ML-r2SCAN meta-GGA predicts that YFeB2 (space group Pnma) has a plasma frequency of 1.4 eV. ML-r2SCAN meta-GGA gives Hf5Zr3In4Cu3Re4 (space group R-3m) a plasma frequency of 2.4 eV. ML-r2SCAN meta-GGA gives tetragonal Ge6Hf2Mn2Rh3Sr2 (space group I-4m2) a plasma frequency of 2.0 eV. ML-r2SCAN meta-GGA predicts that Ca2PtGa3 (space group C2) has a plasma frequency of 3.3 eV. ML-r2SCAN meta-GGA gives tetragonal CaMgSr2 (space group P4/mmm) a plasma frequency of 3.7 eV. ML-r2SCAN meta-GGA gives orthorhombic Ba6BiSi2 (space group Immm) a plasma frequency of 1.1 eV. ML-r2SCAN meta-GGA gives SrMg8Rh6 (space group R-3) a plasma frequency of 3.3 eV. ML-r2SCAN meta-GGA predicts that tetragonal Cu3Rh4 (space group I4/mmm) has a plasma frequency of 5.0 eV.